InGeSiP [No. 8] by ML-r2SCAN+rVV10 => formation energy -0.13 eV/atom
non-crystalline Si0.88B0.12O1.011N0.619 by ML-r2SCAN+rVV10 (remark: a learned potential made the glass) => Young's modulus 121 GPa